Neural-network predictions for materials that may not exist (not calculations)

[ML-r2SCAN+rVV10] double perovskite Ca2MgWO6: hole mass = 5.6 m_e
[ML-r²SCAN] hexagonal NaY3SiS7 [P63]: hole mass = 1.67 m_e
[ML-r²SCAN] orthorhombic LuAl3O6 [P212121]: hole mass = 9.9 m_e
[ML-r2SCAN+rVV10] tetragonal Ba4Zr3S10 [I4/mmm]: hole mass = 1.40 m_e
[ML-r2SCAN+rVV10] triclinic PSe2F2 [P-1]: hole mass = 1.29 m_e
[ML-r²SCAN] orthorhombic SrPr2O4 [Cmcm]: hole mass = 3.3 m_e
[ML-r2SCAN+U] triclinic Bi5LuFe4O15 [P1]: hole mass = 2.34 m_e
[ML-r2SCAN+rVV10] triclinic Cs4Y3InAg4Te3S11 [P1]: hole mass = 1.36 m_e